# Machine-learning estimates for materials that may not exist (not first-principles results)

| Crystal | Symmetry | Functional | Formation energy [eV/atom] |
|---|---|---|---|
| PdNi3Ag4 | I4/mmm | ML-r²SCAN | 0.17 |
| SbHgO2Cl | P4mm | ML-r²SCAN+D4 | -1.05 |